Estimates, from a fitted model

Columns: ML-estimated bandgap [electron-volts]; ML-estimated enthalpy of formation [eV per atom]
As3CeMg3, 0.80 -1.00
CoCu2PbS4 [Pmn21], 0.93 -0.39
CsGaO6S2, 5.58 -1.77
Na0.97Li0.03MgVO4, 3.48 -2.63
KInSn0.9Hf0.1S4, 2.38 -0.92
Zn0.09Cd2.91P2, 0.72 -0.22
Ba6FeN5, 0.34 -0.74
CCaO8Si3 [R-3m], 7.45 -2.91
CsFe0.3Au0.7O2 [Pna21], 2.13 -1.15
Be1.98Zn0.02GeSiP4, 1.87 -0.41
Gd0.98Eu0.01Tb0.01Al0.8Fe0.2O3, 3.57 -3.51
CsDy0.03Yb0.97Te2O6, 3.12 -2.05
H8C9.1N0.9, 2.83 0.05
CuGa2O4, 2.66 -1.85
Al0.78Ga0.22As [F-43m], 2.20 -0.56
AgSnIrS4, 1.13 -0.48